# Machine-learning estimates for real and hypothetical materials

When cubic NbN (100) deposited on BaPd (010) is calculated with ML-r2SCAN+rVV10 (remark: this method failed a lab check), the work of separation is 0.91 J m⁻².
When W_As in CaCdZnAs2 (P3m1, #156) is calculated with ML-HSE (remark: further charges may be stable), the (+/0) donor level above the valence band is 0.16 eV.
We ran ML-r2SCAN with HSE06 band edges on AlN (0001) contacted by Mo3Os (remark: this method failed a lab check) and found that its Schottky barrier Φn is 2.82 eV.
When Zr3Au2Al (P4/mmm, #123) is calculated with ML-HSE, the estimated energy gap is 0.00 eV.
When Ni8Fe (I4/mmm, #139) is calculated with ML-r²SCAN, the shear modulus μ is 107 GPa.
We ran ML-r2SCAN+U on Fe and Np on each other's sites in NpFeAg2Pt2O8 (Pm) (charge: 0) and found that its E_f (close antisite pair) is 1.37 eV.
We ran ML-r2SCAN+rVV10 on Bi2O2Te (112) deposited on hexagonal MoS2 (0001) (remark: this method failed a lab check) and found that its work of separation is 0.36 J m⁻².
We ran ML-r2SCAN+rVV10 on MgHfZrS5 (Pc, #7) and found that its enthalpy of formation is -1.73 eV per atom.